Predictions of a model fitted to DFT for known or invented materials

Li6O4Sr (space group I-43m) by ML-r²SCAN + SOC → valence-band spin splitting 0.01 meV
K2CaSnO4 (space group I-4) by ML-r²SCAN + SOC → valence-band spin splitting 0.07 meV
C10H12N8O4 (space group C2/c) by ML-r²SCAN + SOC → valence-band spin splitting 0.00 meV
AlAs3InLi3 (space group P2_1/m) by ML-r²SCAN + SOC → valence-band spin splitting 0.00 meV
Pm2S6Sr3 (space group C2/c) by ML-r²SCAN + SOC → valence-band spin splitting 0.00 meV
C16H21AuO (space group P2_1) by ML-r²SCAN + SOC → valence-band spin splitting 6.79 meV
B2LaO6Rb3 (space group Cc) by ML-r²SCAN + SOC → valence-band spin splitting 0.44 meV
Ag4HfSe4 (space group I-42m) by ML-r²SCAN + SOC → valence-band spin splitting 41.97 meV
Li2Zn9SnB12O29 (space group P21/m) by ML-r²SCAN + SOC → valence-band spin splitting 0.00 meV
Br4Cs5F (space group I4/mmm) by ML-r²SCAN + SOC → valence-band spin splitting 0.00 meV
C28H22Cl2As4O8S2 (space group P-1) by ML-r²SCAN + SOC → valence-band spin splitting 0.00 meV
Br3Cs2Rb (space group P-3m1) by ML-r²SCAN + SOC → valence-band spin splitting 0.00 meV